# Neural-network predictions for possibly hypothetical materials

[ML-r2SCAN] amorphous Ga85Al15 oxide (remark: a learned potential made the glass): per-atom formation energy = -2.38 eV/atom
[ML-r2SCAN] amorphous Y39Ta31Sb30 oxide (remark: a learned potential made the glass): per-atom formation energy = -2.89 eV/atom